Estimates from a network trained on simulations for materials that may not exist.

Formula	Symmetry	Method	Remark	Highest phonon wavenumber at q = 0 (without LO–TO splitting) [cm⁻¹]
Sr7CaYIr2Rh3O18	R32	ML-PBEsol+U	without LO-TO splitting	657
Co2Bi	P4/nmm	ML-DFT (r2SCAN)	without LO-TO splitting	246
Pb3GeO5	P21	ML-DFT (r2SCAN)	without LO-TO splitting	746
barium cuprate (BaCuO2)	P4/mmm	ML-DFT (r2SCAN)	without LO-TO splitting	474
Y2Pd2O5	P42/m	ML-DFT (r2SCAN)	without LO-TO splitting	613
ZnNi2O4	I41/amd	ML-r2SCAN+U	without LO-TO splitting	669
LuOCl	P4/nmm	ML-r2SCAN+rVV10	without LO-TO splitting	565
Cs2BaTiS5	P21	ML-r2SCANh	without LO-TO splitting	535
Dy2YTa2NbO12	C2/c	ML-HSEsol	without LO-TO splitting	863
LaY2Cr6Ag3O24	I-42m	ML-DFT (r2SCAN)	without LO-TO splitting	968
Li2BiIO6	R-3	ML-hybrid DFT (HSE06)	without LO-TO splitting	746
Ba2Be4Hg3Se9	R3	ML-DFT (r2SCAN)	without LO-TO splitting	548
Cs2SnO2	P212121	ML-DFT (r2SCAN)	without LO-TO splitting	597
CaLa3Mn2TiNbO12	P21	ML-r2SCAN+U	without LO-TO splitting	734
Nd2GeTeS6	P-1	ML-r2SCAN+rVV10	without LO-TO splitting	410
YCoB2	Pnma	ML-DFT (r2SCAN)	without LO-TO splitting	853